Machine-learning estimates for known or invented materials:

rhombohedral SAsTe₃(0001) surface in R3̄, rhombohedral
functional: ML-r2SCAN+D4
ionization potential: 4.96 eV

Co₀.₈₅B₀.₀₈C₀.₀₇ glass
functional: ML-r2SCAN meta-GGA
remark: a learned potential made the glass
density: 8.53 g cm⁻³

rhombohedral Sn in R3̄m, rhombohedral, Rh in dilute solid solution
functional: ML-r2SCAN+rVV10
E_sol relative to the pure solute element: 0.31 eV

crystalline Ta3V on amorphous HfO2
functional: ML-r2SCAN meta-GGA
remark: a learned potential made the glass; this method failed a lab check
EWF: 3.80 eV

Ca3(YO3)2 in Pnnm
functional: ML-r2SCAN meta-GGA
remark: without LO-TO splitting
highest-frequency Γ mode without LO–TO splitting: 606 cm^-1

monoclinic KErP₂S₇ in P2₁/c, monoclinic, sulfur vacancy, at the defect's most favorable μ limit
functional: ML-r2SCAN+rVV10 with HSE06 band edges
remark: further charges may be stable
energy of defect formation with the Fermi level at the gap centre: 0.93 eV

triclinic Cs₇LaSn₂Br₆F₁₃ in P1, triclinic, tin-on-fluorine antisite defect
functional: ML-r2SCAN with HSE06 band edges
remark: further charges may be stable
trap level Et − Ev (0/-): 2.25 eV

NaBiFeNbO6 in R3
functional: ML-HSE06, on the structure from r2SCAN+U
ε_inf: 5.24

orthorhombic Hf₂Ag₃Pt in Cmmm, orthorhombic
functional: ML-r2SCAN meta-GGA
unscreened plasma frequency: 3.41 eV

orthorhombic SrSc₂O₄ in Pccn, orthorhombic
functional: ML-r2SCAN meta-GGA
ε_inf: 4.13

tetragonal Ag₂BeGeS₄ in I4̄, tetragonal, copper-for-beryllium substitution
functional: ML-r2SCAN with HSE06 band edges
remark: further charges may be stable
trap level Et − Ev (0/-): 1.03 eV

Ti3Cu4 on diamond(111)
functional: ML-r2SCAN with HSE06 band edges
remark: this method failed a lab check
n-type Schottky barrier: 3.94 eV

tetragonal ordered CdTe₀.₅Se₀.₂₅S₀.₂₅(101) surface in I4̄2m, tetragonal
functional: ML-r2SCAN+D4
γ_surf: 0.43 J/m^2

triclinic NaLi₂YP₂O₈ in P1̄, triclinic
functional: ML-r2SCAN meta-GGA
static dielectric constant ε0: 8.6

triclinic MnTiGeO₅ in P1̄, triclinic
functional: ML-r2SCAN+U
electron effective mass: 2.35 mₑ

GaAs₁₋ₓSbₓ (x = 0.75)/AlAs₁₋ₓPₓ (x = 0.125) heterostructure grown on GaAs(110)
functional: ML-HSE06+SOC
remark: this method failed a lab check
ΔEc (AlAs₀.₈₇₅P₀.₁₂₅ relative to GaAs₀.₂₅Sb₀.₇₅): 0.06 eV

InₓGa₁₋ₓAs (x = 0.6875)/magnesium selenide heterostructure grown on AlAs(110)
functional: ML-HSE06+SOC
remark: this method failed a lab check
ΔEv (In₀.₆₈₇₅Ga₀.₃₁₂₅As relative to MgSe): 1.99 eV

rhombohedral RbLaS₂ in R3̄m, rhombohedral, interstitial sulfur, at the defect's most favorable μ limit
functional: ML-r2SCAN+rVV10 with HSE06 band edges
remark: further charges may be stable
energy of defect formation with the Fermi level at the gap centre: 1.22 eV

monoclinic ordered Cs₀.₅Rb₀.₅Zr₂As₃O₁₂ in P2, monoclinic
functional: ML-r2SCAN meta-GGA
bulk elastic modulus: 41.5 GPa

triclinic H₂₈WC₂₀N₆O₆ in P1̄, triclinic
functional: ML-r2SCAN+rVV10
electron effective mass: 14.7 mₑ

orthorhombic Na₂PuF₆ in Immm, orthorhombic
functional: ML-r2SCAN meta-GGA
remark: without LO-TO splitting
highest-frequency Γ mode without LO–TO splitting: 488 cm^-1

trigonal KSb₂Se₃ in P3̄m1, trigonal, neutral selenium vacancy, Se-rich chemical potentials
functional: ML-r2SCAN meta-GGA
energy of formation: 1.34 eV

rhombohedral TaMo₆(112̄0) surface in R3̄m, rhombohedral
functional: ML-r2SCAN meta-GGA
γ_surf: 3.07 J/m^2

cubic yttrium oxide (110) covered by tetragonal InGaP₂(112) [zincblende (110)]
functional: ML-r2SCAN+rVV10
remark: this method failed a lab check
work of separation per unit area: 1.09 J/m^2